1. Pt2V3Ta3 (Pmm2, orthorhombic): ML-DFT-r2SCAN Re(ε) at 633 nm -4.1